Machine-learning estimates, not calculations

[ML-predicted HSE06] alpha-Al2O3 [R-3c], O_i defect in the first coordination shell of the Br-on-O substitution: defect-pair binding energy for Br_O(+1) + O_i(0) → Br_O–O_i(+1) = 0.38 eV
[ML-HSE06] hexagonal GaN, complex of the K-on-Ga substitution and interstitial Ga at nearest-neighbour separation: complex binding energy with E_F at mid-gap = 4.3 eV
[ML-predicted HSE06] germanium, V_Ge defect with Ag at a site normally held by Ge as its nearest neighbour: Fermi-level-dependent binding energy at the conduction band's bottom = 1.27 eV
[estimated HSE06] monoclinic ZrO2, Be on Zr's site next to interstitial F: binding energy of the complex formed via Be_Zr(0) + F_i(-1) → Be_Zr–F_i(-1) = 1.84 eV
[estimated HSE06] α-quartz SiO2, single H interstitial adjacent to substitutional Re on the Si site (remark: shallow levels aren't counted): (0/-1) level measured from the valence band maximum = 5.89 eV
[ML-HSE06] crystalline InGaZnO4, with Ga and Zn ordered in rows, La on In's site next to Na on Ga's site: binding energy of the complex formed via La_In(0) + Na_Ga(+1) → La_In–Na_Ga(+1) = 0.28 eV
[ML-predicted HSE06] wurtzite ZnO [P63mc], vacancy left by a missing O atom next to one K atom in an interstitial position (remark: shallow levels aren't counted): transition level above valence band (+3/+1) = 1.13 eV
[ML-estimated HSE06] 4H-SiC, Zn_Si-Cu_i complex: complex binding energy, Zn_Si(-1) + Cu_i(+1) → Zn_Si–Cu_i(0) = 1.22 eV